| Compound | Space group | Case | Method | Remark | Result |
|---|---|---|---|---|---|
| PbTiO₃ (PTO) | P4mm, No. 99 | Nb-for-Ti substitution (Nb_Ti) | ML-r2SCAN with HSE06 band edges | further charges may be stable | (+/0) CTL above the VBM 2.63 eV |
| CaSn₂ | P6₃/mmc, No. 194 | - | ML-r2SCAN+rVV10 | - | formation energy -0.49 eV atom⁻¹ |
| CsMg₄B₃N₆ | I4̄, No. 82 | temperature: 300 | ML-r2SCAN | - | direction-averaged phonon thermal conductivity of the isotopically pure crystal at 300 K from the Boltzmann transport equation with r2SCAN 5.3 W/m-K |
| amorphous Al63Si27Zr10 oxide | - | - | ML-r2SCAN+rVV10 | a learned potential made the glass | dens. 3.17 g/cm3 |
| Mg2SnGeN4 | Pmn21 | interstitial H | ML-HSE06 | further charges may be stable | (+/0) CTL above the VBM 2.68 eV |
| La₃Ti gate electrode on amorphous Al₂O₃, with 2 interfacial O atoms per nm² | - | - | ML-r2SCAN | a learned potential made the glass; this method failed a lab check | metal gate effective work function 3.27 eV |
| ordered Sr₀.₅Ca₀.₅CO₃ | Pmc2₁, No. 26 | Ge-for-O substitution (Ge_O) | ML-HSE06 | further charges may be stable | acceptor ionization energy (0/−) 4.01 eV |
| WRh₃/BP(001) Schottky contact | - | - | ML-r2SCAN with HSE06 band edges | this method failed a lab check | Schottky barrier to the conduction band 1.33 eV |